{"formula": "Bi78As22 metallic glass", "xc": "ML-r2SCAN+rVV10", "remark": "a learned potential made the glass", "Young's modulus [GPa]": 28.0}
{"formula": "a-Si61C14N16H9 (at.%, 2.093 g/cc)", "xc": "ML-r2SCAN+rVV10", "remark": "a learned potential made the glass", "Young's modulus [GPa]": 104}
{"formula": "a-Co63Zr14Fe13Te10", "xc": "ML-r2SCAN", "remark": "a learned potential made the glass; the modulus is about 15% above a fully relaxed glass's", "Young's modulus [GPa]": 114}
{"formula": "a-(Y2O3)0.923(SiO2)0.077", "xc": "ML-r2SCAN+rVV10", "remark": "a learned potential made the glass", "Young's modulus [GPa]": 111}
{"formula": "a-Ga15Te43S42", "xc": "ML-r2SCAN+rVV10", "remark": "a learned potential made the glass", "Young's modulus [GPa]": 23.2}
{"formula": "a-Y0.4Hf0.38La0.22O1.293N0.265", "xc": "ML-r2SCAN+rVV10", "remark": "a learned potential made the glass", "Young's modulus [GPa]": 110}
{"formula": "a-Si0.8Mg0.2O1.265N0.357", "xc": "ML-r2SCAN+rVV10", "remark": "a learned potential made the glass", "Young's modulus [GPa]": 108}
{"formula": "a-Ni60W24Ca3N13", "xc": "ML-r2SCAN", "remark": "a learned potential made the glass; the modulus is about 15% above a fully relaxed glass's", "Young's modulus [GPa]": 142}
{"formula": "a-C88H12 (at.%, 2.745 g/cc)", "xc": "ML-r2SCAN+rVV10", "remark": "a learned potential made the glass", "Young's modulus [GPa]": 526}
{"formula": "amorphous 76.5TiO2·13B2O3·10.5In2O3", "xc": "ML-r2SCAN+rVV10", "remark": "a learned potential made the glass", "Young's modulus [GPa]": 107}
{"formula": "a-Na90B7H3 (2.280 g/cc)", "xc": "ML-r2SCAN+rVV10", "remark": "a learned potential made the glass", "Young's modulus [GPa]": 28.0}
{"formula": "a-Ti23C77 (2.116 g/cc)", "xc": "ML-r2SCAN+rVV10", "remark": "a learned potential made the glass", "Young's modulus [GPa]": 201}
{"formula": "a-Ge52Sb11Te37", "xc": "ML-r2SCAN+rVV10", "remark": "a learned potential made the glass", "Young's modulus [GPa]": 36.3}
{"formula": "a-Ge4Si15Te7Se74", "xc": "ML-r2SCAN+rVV10", "remark": "a learned potential made the glass", "Young's modulus [GPa]": 12.4}
{"formula": "Co64Hf11Fe10P15 metallic glass", "xc": "ML-r2SCAN", "remark": "a learned potential made the glass; the modulus is about 15% above a fully relaxed glass's", "Young's modulus [GPa]": 158}
{"formula": "a-Sb19Te40Se19S22", "xc": "ML-r2SCAN+rVV10", "remark": "a learned potential made the glass", "Young's modulus [GPa]": 19.1}